Estimates, from a fitted model

# ML-estimated band gap [electronvolts]; ML-estimated bulk modulus [GPa]; ML-estimated melting temperature T_m [K]; ML-estimated room-temperature thermal conductivity [W/(m K)]
BaLaSe₃ = 1.9 47.2 1600 0.95
Cu₁.₂₂₂Ga₅.₁₈₇Te₀.₂₂₇₇Se₇.₃₆₃₃ = 1.8 52 1300 2.94
AgAsPb₀.₈₅Fe₀.₁₅S₃ = 1.7 32.5 810 0.376
VAg₂MnSeF₇ = 2.3 46.4 800 0.66
NaSc₁.₉Sb₀.₁O₄ = 4.1 127 1900 4.21
Co(BiO₃)₂ = 1.0 139 1200 5.0
Cs₃BSb₂ (C2/c, no. 15) = 1.7 11.9 820 0.83
Rb₃HMo₂O₈ = 4.5 24.0 920 1.29
Ir₀.₆₇Se₁.₉₅Te₀.₀₅ = 0.71 91 1300 2.89
K₂Ba₂PPdN₅ = 1.8 56 1200 2.40
Ba₄IrO₆ = 0.9 93 1800 1.62
TlV0.85C0.15O3 = 2.6 34.3 860 1.07
Cu3SbO4F3 = 2.7 88 1200 2.78
RbErSe₀.₀₃S₁.₉₇ = 3.8 48.0 1900 2.45
Na₃GaAs₂ = 1.1 30.0 1000 1.67
La2Cr2In6O15 = 2.4 172 2000 2.22